| Compound | Symmetry | Functional | Optical dielectric constant (real part, 633 nm) |
|---|---|---|---|
| Fe5AlSi4 | R-3m | ML-r2SCAN meta-GGA | 13.0 |
| HgIn | Pm-3m | ML-r2SCAN meta-GGA | -30.0 |
| Mg3Ag12Ru | P4/mmm | ML-r2SCAN meta-GGA | -16.1 |
| CrCoNiAg | Pmmm | ML-r2SCAN meta-GGA | -6.6 |
| Mg3Rh2F | P4/mmm | ML-r2SCAN meta-GGA | -5.6 |
| ordered Ca0.5Sr0.5Sb | Amm2 | ML-r2SCAN meta-GGA | 12.2 |
| HfNbSb | Pnma | ML-r2SCAN meta-GGA | 3.1 |
| Zr2Ni2Fe | Immm | ML-r2SCAN meta-GGA | -3.9 |
| Sc5ZrCu4 | P4/mmm | ML-r2SCAN meta-GGA | -3.8 |
| Th5Ge5Si2 | C2/m | ML-r2SCAN meta-GGA | 1.8 |
| ScMgZr2 | Pmm2 | ML-r2SCAN meta-GGA | -4.7 |
| MgIr2Sn | Fm-3m | ML-r2SCAN meta-GGA | 2.2 |
| SrIn4 | I4/mmm | ML-r2SCAN meta-GGA | 0.6 |
| Se3Ge | I4/mmm | ML-r2SCAN meta-GGA | -7.1 |
| Ca5ZnAg6 | Immm | ML-r2SCAN meta-GGA | -12.1 |
| Ti2ZrRhSn2Pd3 | Amm2 | ML-r2SCAN meta-GGA | 6.5 |